Output of a DFT surrogate for known or invented materials (not simulated directly)

Sn in the Ag matrix (T = 900 K) was studied in ML-r2SCAN, where its grain boundary segregation free energy equals -0.13 eV.
Within ML-r²SCAN+rVV10, a-(SiO$_2$)$_{0.582}$(Y$_2$O$_3$)$_{0.213}$(B$_2$O$_3$)$_{0.206}$ (remark: a learned potential made the glass) is found to have a density of 3.26 g/cm3.